{"formula": "monoclinic Ba1 Cu1 H4 K1", "sg": "No. 11", "xc": "ML-DFT (r2SCAN)", "distance to the next valence band [eV]": 0.026}